Formula & Space group & Case & Method & Remark & Result \\
\hline
W(110) on SiC(110) (zinc blende structure) & - & - & ML-r2SCAN+rVV10 & this method failed a lab check & work of separation (WoS) 4.2 J/m² \\
ordered CdGe0.5Si0.5As2 & No. 82 & interstitial H (H_{i}) & an ML model of the study of a defect (r2SCAN+rVV10, against HSE06's band edges) & further charges may be stable & ΔHf of the defect at EF = E_VBM + Eg/2 in its most favorable growth limit 1.5 eV \\
CdGa4As4S & No. 121 & Co atom occupying a Ga lattice site (CoGa) & ML-DFT-HSE06 & further charges may be stable & (+/0) level relative to the valence band maximum 0.0 eV \\
boron tin oxynitride glass (Sn/(B+Sn) = 0.08, N/(N+O) = 0.36) & - & - & ML-r2SCAN+rVV10 & a learned potential made the glass & density 2.4 g/cc \\
hexagonal Zn (0001)/cubic ZnGa2O4 (100) interface & - & - & ML-r2SCAN+rVV10 with HSE06 band edges & this method failed a lab check & Schottky barrier height for electrons 0.5 eV \\
P-31m SrSb2O6(11-20) on Amm2 BaTiO3(010) & - & - & ML-r2SCAN+rVV10 with HSE06 band edges & - & valence band offset (film relative to the substrate) -1.1 eV \\
Fe2CrC3 & P63/mmc & - & ML-DFT-PBEsol & - & shear modulus 179 GPa \\
zinc tungsten oxide (ZnWO4) & No. 14 & (1 0 -3)-oriented surface & ML-DFT-r2SCAN & - & valence band maximum below the vacuum level 7.6 eV \\
ordered Al0.875Ga0.125N & No. 156 & - & ML-DFT-r2SCAN & - & ΔHf -1.5 eV per atom \\
NiAl (110)/delafossite-type CuAlO2 (01−12) interface & - & - & ML-r2SCAN+rVV10 with HSE06 band edges & - & Schottky barrier height for electrons 1.7 eV \\
CuVO2(OBa)2 & C2/c & - & ML-r2SCAN+rVV10 & - & ΔHf -2.6 eV per atom \\
Na10NiSn12 & No. 217 & - & ML-r2SCAN and PBEsol+U & - & static εr 22 \\
Nd16O16(PO3)7(SeO3) & No. 1 & - & ML-DFT-HSE06 & 4f levels left out & predicted band-gap energy 2.3 eV \\
Sr11MgV24O72 & No. 6 & - & ML-DFT-HSE06 & - & predicted band-gap energy 4.2 eV \\
cadmium(II) bromide (CdBr2) & No. 227 & (1 1 0)-oriented surface & ML-DFT-r2SCAN & - & surface formation energy 0.2 J/m² \\
AgSbS2 & Pnma & - & ML-DFT-HSE06 & - & predicted band-gap energy 1.9 eV \\